According to ML-r2SCAN with hybrid band edges, amorphous Si0.9Al0.1O1.67N0.19 on InAlAs2 (remark: a learned potential made the glass; this method failed a lab check) has a CBO (Si0.9Al0.1O1.67N0.19 relative to InAlAs2) of 3.29 eV.
At the ML-r2SCAN with hybrid band edges level, amorphous Ti0.6In0.4O1.1N0.47 on GaN (remark: a learned potential made the glass; this method failed a lab check) shows a CBO (Ti0.6In0.4O1.1N0.47 relative to GaN) of -0.07 eV.
At the ML-r2SCAN with hybrid band edges level, 1L WSe2 covered by a-Ga0.8Hf0.2S1.6 (remark: a learned potential made the glass; this method failed a lab check) shows a CBO (Ga0.8Hf0.2S1.6 relative to WSe2) of 0.69 eV.
According to ML-r2SCAN with hybrid band edges, InP covered by a-Nd0.7Al0.3O1.09P0.27 (remark: a learned potential made the glass; this method failed a lab check; 4f levels left out) has a CBO (Nd0.7Al0.3O1.09P0.27 relative to InP) of 2.14 eV.
According to ML-r2SCAN with hybrid band edges, amorphous Si0.8Mg0.2O1.8 on 4H-SiC (remark: a learned potential made the glass; this method failed a lab check) has a CBO (Si0.8Mg0.2O1.8 relative to 4H-SiC) of 2.63 eV.
According to ML-r2SCAN with hybrid band edges, GaN covered by a-Y0.5Hf0.5O1.27N0.32 (remark: a learned potential made the glass; this method failed a lab check) has a CBO (Y0.5Hf0.5O1.27N0.32 relative to GaN) of 1.32 eV.
At the ML-r2SCAN with hybrid band edges level, GaN covered by a-La0.8Y0.2O1.29N0.14 (remark: a learned potential made the glass; this method failed a lab check) shows a CBO (La0.8Y0.2O1.29N0.14 relative to GaN) of 1.19 eV.
At the ML-r2SCAN with hybrid band edges level, InAs covered by a-Zr0.8Ca0.2O1.8 (remark: a learned potential made the glass; this method failed a lab check) shows a CBO (Zr0.8Ca0.2O1.8 relative to InAs) of 3.12 eV.
At the ML-r2SCAN with hybrid band edges level, InGaAs2 covered by a-Zr0.7Ta0.3O2.15 (remark: a learned potential made the glass; this method failed a lab check) shows a CBO (Zr0.7Ta0.3O2.15 relative to InGaAs2) of 2.25 eV.
According to ML-r2SCAN with hybrid band edges, GaN covered by a-Ta0.6Ho0.4O2.1 (remark: a learned potential made the glass; this method failed a lab check; 4f levels left out) has a CBO (Ta0.6Ho0.4O2.1 relative to GaN) of 1.56 eV.
At the ML-r2SCAN with hybrid band edges level, amorphous Ga0.7Ta0.3O1.8 on InGaSb2 (remark: a learned potential made the glass; this method failed a lab check) shows a CBO (Ga0.7Ta0.3O1.8 relative to InGaSb2) of 1.84 eV.
According to ML-r2SCAN with hybrid band edges, 3C-SiC covered by a-HoDyO3 (remark: a learned potential made the glass; this method failed a lab check; 4f levels left out) has a CBO (HoDyO3 relative to 3C-SiC) of 2.66 eV.